Surrogate-model predictions

With estimated r²SCAN+rVV10, we obtain for tetragonal TaAs(001) on top of orthorhombic GeAsSe(001) (remark: this method failed a lab check: work of separation) a work of separation of 1.8 J m-2. Calculations on fcc Ac(111) on top of cubic BAs(111)A with estimated r²SCAN+rVV10 (remark: this method failed a lab check: work of separation) yield a work of separation of 2.3 J m-2. Calculations on orthorhombic Sr3P4(100) on top of cubic BAs(110) with estimated r²SCAN+rVV10 yield a work of separation of 1.1 J m-2. Calculations on cubic V3Ge(111) on top of TaN(11-20) (P-6m2) with estimated r²SCAN+rVV10 yield a work of separation of 4.3 J m-2. Calculations on P42/mnm IrO2(100) on Pnnm PtO2(100) with estimated r²SCAN+rVV10 (remark: this method failed a lab check: work of separation) yield a work of separation of 4.9 J m-2. Calculations on C2/m TaSb2(001) on R-3c Ba3W2O9(01-12) with estimated r²SCAN+rVV10 (remark: this method failed a lab check: work of separation) yield a work of separation of 1.1 J m-2. With estimated r²SCAN+rVV10, we obtain for Ba(110) on RhSi(001) (FeSi structure) (remark: this method has passed no lab check, and failed one on pairs that react) a work of separation of 2.2 J m-2. Calculations on fcc Pt(110) on top of hexagonal HfB2(11-20) with estimated r²SCAN+rVV10 yield a work of separation of 5 J m-2.